ML-r2SCAN+rVV10 gives amorphous Sn0.69Zn0.19Ge0.12Ox (remark: a learned potential made the glass) a density of 6.22 g/cm³.

ML-r2SCAN gives triclinic Rb2Hf7Ge3O21 (P-1, no. 2) an energy of formation of -3.09 eV per atom.

an ML model of a learned potential gives amorphous Mg0.48Si0.34Ta0.18Ox a density of 3.97 g/cm³.

ML-r2SCAN gives TaNi8Si2 (Immm) a shear modulus of 87 GPa.

ML-r2SCAN gives a neutral La-site vacancy (V_La) in monoclinic La-Y-Co compound La5YCo3 (C2/m, no. 12) (La-rich) a defect formation energy of 1.62 eV.

ML-r2SCAN with HSE06 band edges predicts that BePd deposited on InAlAs2(110) (remark: this method failed a lab check) has an electron barrier of 0.52 eV.

ML-r2SCAN+rVV10 gives 1L WS2 supported on NiAl(110) a unrelaxed work of separation of 0.58 J/m².

ML-HSE06 gives an Al-for-Si substitution (Al_Si) in monoclinic Si2SeS3 (Cm, no. 8) (remark: further charges may be stable) a transition level above valence band (0/-1) of 0.79 eV.

ML-r2SCAN+rVV10 gives rhombohedral Rb6Sb3As2PO12 (R-3, no. 148) a hole mass of 4.0 m_e.

an ML model of the study of a defect (r2SCAN+rVV10, against HSE06's band edges) gives a Cd-for-Ga substitution (Cd_Ga) in monoclinic Tl4Ga3AuS7 (thallium gallium gold sulfide) (P21, no. 4) (remark: further charges may be stable) a defect's formation energy in mid-gap, under the growth that favours it of 0.19 eV.

an ML model of the study of adsorption in HSE06+D4 (starting from r2SCAN's structures) predicts that the (001) facet of monoclinic HfNb2MoC4 (hafnium niobium molybdenum carbide) (P21/m, no. 11) has an adsorption energy of H by HSE06+D4 of -0.03 eV.

ML-r2SCAN gives the (001) surface of Au2TeO6 (P21/c) an ionization potential of 7.25 eV.

an ML model of a dielectric-dependent hybrid with spin–orbit coupling gives the β-AlxIn1−xYO3 (x = 0.75)/β-(AlxGa1−x)2O3 (x = 0.25) heterojunction, strained to β-Al0.5Ga1.5O3 (010) (remark: this method failed a lab check) an electron barrier from the first layer into the second of -1.25 eV.

ML-r2SCAN+rVV10 predicts that SnIr3Pt8O24 (Pm) has an estimated band gap of 0.00 eV.

ML-r2SCAN gives C12H20N2O2S (P21) an energy of formation of -0.20 eV per atom.

ML-r2SCAN+rVV10 predicts that amorphous Se0.65Si0.28Sn0.07 (remark: a learned potential made the glass) has a formation energy of -0.38 eV/atom.

ML-r2SCAN predicts that amorphous silicon aluminum tantalum oxynitride (Si0.39Al0.35Ta0.26O0.998N0.638) (remark: a learned potential made the glass) has a formation energy of -2.18 eV/atom.

ML-r2SCAN gives a crystalline CrTa/amorphous ZrO2 gate stack, interfacial oxygen 7 nm⁻² (remark: a learned potential made the glass; this method failed a lab check) an effective work function of 4.07 eV.

ML-r2SCAN with HSE06 band edges predicts that V2AlC deposited on diamond(001) (remark: this method failed a lab check) has an electron barrier of 3.90 eV.

ML-r2SCAN+rVV10 with HSE06 band edges predicts that hexagonal SrAg5(11-21) on monoclinic V2Se9(110) (remark: this method failed a lab check) has an electron barrier of 0.65 eV.

ML-r2SCAN+rVV10 gives Fm-3m NaBr(100) on Fm-3m Cu(111) (remark: this method failed a lab check) a work of separation of 0.60 J/m².

ML-HSE06 with spin–orbit coupling predicts that the InxGa1−xAs (x = 0.5625)/AlxGa1−xAs (x = 0.75) heterojunction, strained to GaAs (001) (remark: this method failed a lab check) has an electron barrier from the first layer into the second of 0.66 eV.

ML-r2SCAN predicts that trigonal CaBe4CN2 (P-3m1, no. 164) (at 300 K) has an isotopically pure lattice thermal conductivity of 27.1 W/(m K).

ML-r2SCAN+rVV10 gives F-43m ZrCoBi(110) on P63/mmc BaAgSb(11-20) (remark: this method failed a lab check) a work of separation of 1.70 J/m².

ML-r2SCAN+rVV10 predicts that monoclinic CHN5O3 (Cc, no. 9) has a shear modulus of 7.9 GPa.

ML-HSE06 predicts that orthorhombic Pb3Ti2O7 (lead titanium oxide) (Imm2, no. 44) has an energy of formation of -2.14 eV per atom.

ML-r2SCAN gives the orthorhombic BaBiTi2O5N (140) surface (Pmc21, no. 26) a surface energy of 0.97 J/m².

ML-r2SCAN, without spin-orbit coupling, over all directions gives TmAG (thulium aluminum garnet) a mean electron mass of 0.86 electron masses.

ML-r2SCAN+U gives rhombohedral Ca2FeTcO6 (calcium iron technetium oxide) (R-3, no. 148) an energy of formation of -2.41 eV per atom.

ML-r2SCAN+D3 gives amorphous Te0.88Ge0.12 (remark: a learned potential made the glass) an estimated gap without tail states of 0.89 eV.

ML-RPBE predicts that the monoclinic Zn-Cu-Al compound Zn6Cu7Al (001) surface (C2/m, no. 12) has an adsorption energy of CO by RPBE of -0.29 eV.

ML-r2SCAN+rVV10 predicts that Mg(0001) on a X2 oxyorthosilicate-type Y2SiO5(001) substrate (remark: this method failed a lab check) has a work of separation of 0.85 J/m².